crystal	symmetry	case	theory	remark	result
glassy In–Te–Se (23 at.% In, 8 at.% Te and 69 at.% Se)	-	-	ML-r2SCAN+rVV10	a learned potential made the glass	density 5.15 g/cm³
TiTa2W	Fm-3m	(110) surface	an ML model of the study of adsorption in HSE06 (starting from r2SCAN's structures)	-	ΔE_H* (HSE06) -1.19 eV